The ML-estimated melting point of LuPb takes the value 1600 kelvin.